Machine-learning estimates for real and hypothetical materials:

tetragonal RbGa3(SO3)2F6 (P4_32_12, tetragonal), at 300 K | ML-r²SCAN | κL (isotopically pure): 1.17 W/m-K
cubic YScZn8Ga6Rh (F-43m, cubic) | ML-r²SCAN | E_form: -0.30 eV/atom
WNi4 on GaAs(001) | ML-r²SCAN | interfacial energy γ: 0.91 J m⁻²
AlGaAs2 (110) covered by RhTe | ML-r²SCAN | interfacial energy γ: 0.42 J m⁻²